non-crystalline zirconium silicon oxynitride (Zr0.55Si0.45O1.15N0.567) | ML-r²SCAN+rVV10 (remark: a learned potential made the glass) | density: 4.35 g/cm³
non-crystalline hafnium aluminum oxynitride (Hf0.5Al0.5O1.167N0.389) | ML-r²SCAN (remark: a learned potential made the glass) | static dielectric constant: 15.7
tetragonal TeO2(101) grown on cubic Ge(110) | ML-r²SCAN+rVV10 (remark: this method failed a lab check) | work of separation: 0.89 J/m²
crystalline Zr3HfC4/a-Al2O3 | ML-r²SCAN (remark: a learned potential made the glass) | unrelaxed work of separation: 1.55 J/m²
monoclinic Ba24Cr7TeO48 (#8), temperature: 300 K | ML-r²SCAN | isotopically pure lattice thermal conductivity: 0.68 W/(m K)
tetragonal BiOI(001) grown on orthorhombic SrHfO3(010) | ML-r²SCAN+rVV10 (remark: this method failed a lab check) | work of separation: 0.41 J/m²
Lu2Hf2O7 (Fd-3m), Hf vacancy | ML-HSE06 (remark: further charges may be stable) | transition level above valence band (0/-1): 1.48 eV
non-crystalline yttrium hafnium oxynitride (Y0.71Hf0.29O1.525N0.08) | ML-r²SCAN (remark: a learned potential made the glass) | static dielectric constant: 19.4
tetragonal CuAgZn6 (#123) | ML-r²SCAN | plasma frequency: 8.79 eV
orthorhombic Ge (#64), Al in dilute solid solution | ML-r²SCAN+rVV10 | heat of solution from its element: 0.29 eV
amorphous Si0.6Hf0.4O2 on Ga2AsP | ML-r²SCAN with hybrid band edges (remark: a learned potential made the glass; this method failed a lab check) | electron barrier: 2.70 eV
monolayer WS2 on IrTe2 | ML-r²SCAN+rVV10 | unrelaxed work of separation: 0.30 J/m²
rhombohedral CsHf2Sc18Te9Se4 (#148) | ML-r²SCAN | resistivity at 300 K: 140 μΩ cm
orthorhombic Y3Lu3O13 (1 0 1) surface (#73) | an ML model of the study of adsorption in HSE06 (starting from r²SCAN's structures) | adsorption energy of OH by HSE06: 0.96 eV
Cs2InSb2 (Cmcm) | ML-r²SCAN+rVV10 | formation energy: -0.54 eV/atom
N6H8O4 (P-1) | ML-r²SCAN+rVV10 | bulk modulus: 21.8 GPa